Within ML-r2SCAN meta-GGA, AlP(110) contacted by Pd₂Ga is found to have an interfacial energy per unit area (γ_int) of 0.89 J/m². Within ML-r2SCAN meta-GGA, Hf5Si3 on Si(111), with segregated Ag is found to have an interfacial energy per unit area (γ_int) of 1.05 J/m².